At the ML-HSE level, F6NiRb3 (space group I4/m, #87) shows a predicted bandgap of 3.2 eV. At the ML-r2SCAN+rVV10 level, a (001)-oriented Al2Cl2STe surface (space group P2_12_12_1, #19) shows an ionization potential of 6.8 eV. At the ML-HSE06 + spin-orbit coupling level, the Al0.625Ga0.375P–Cd0.5Zn0.5S heterointerface, coherently strained to (001)-oriented GaP (remark: this method failed a lab check) shows a valence-band offset (Ga0.375Al0.625P minus Zn0.5Cd0.5S) of 0.6 eV. At the ML-r²SCAN level, (Gd,Eu)Ox-inserted amorphous SiO2/HfO2 (inserted cations: 75% Gd, 25% Eu) (remark: a learned potential made the glass; this method failed a lab check; the HfO2 is largely crystalline) shows a threshold voltage shift ΔVth of -0.45 V. According to ML-r2SCAN+U on a learned potential's paths, O diffusion via vacancies in CdO2Pd (space group R-3m, #166) (path: the easiest) has a diffusion barrier of 1.7 eV. According to an ML model of a dielectric-dependent hybrid + spin-orbit coupling, the β-Ga2O3–β-In0.5Al0.5GaO3 heterointerface, coherently strained to (001)-oriented β-Al0.75In0.25GaO3 (remark: this method failed a lab check) has a valence-band offset (β-Ga2O3 minus β-Al0.5In0.5GaO3) of -0.2 eV. According to ML-r²SCAN, AgCd2InS4 (space group Pmn2_1, #31) has a directionally averaged lattice thermal conductivity κl at room temperature for a monoisotopic composition (Peierls–Boltzmann equation, r2SCAN) of 2.0 W/m·K. At the ML-HSE06+D3 level, zinc selenogallate (space group P-3m1, #164) shows a predicted bandgap of 0.7 eV. At the ML-HSE level, amorphous Si66Mg21Ta13 oxide (remark: a learned potential made the glass) shows a predicted electronic gap counting tail states of 5.2 eV. According to ML-HSE06 + spin-orbit coupling, AlAs0.375P0.625/In0.25Al0.6875Ga0.0625P on GaAs(001) (remark: this method failed a lab check) has a valence-band offset (AlAs0.375P0.625 minus In0.25Al0.6875Ga0.0625P) of 0.0 eV. At the ML-r2SCAN+U level, La2Sc3Br5Cl10 (space group Cc) shows a predicted bandgap of 3.6 eV. According to ML-r²SCAN, Ta0.89Co0.03P0.08 metallic glass (remark: a learned potential made the glass) has a formation energy per atom of 0.0 eV atom⁻¹. According to ML-r²SCAN, the (110) surface of NiSiP (space group P213) has an electron work function of 5.0 eV. According to ML-r2SCAN+rVV10, the ML MoTe2/NbS2 interface has an unrelaxed separation energy per unit area of 0.4 J/m2. According to ML-r²SCAN, Cu10O3Se2Zr20 (space group P6_3, #173) has an enthalpy of formation of -0.8 eV atom⁻¹. According to ML-DD-RSH-CAM, a Se-site vacancy (V_Se) in Bi10Li2Na6Se21Si (space group R-3m, #166) (remark: further charges may be stable) has a (-/0) CTL above the VBM of 1.4 eV.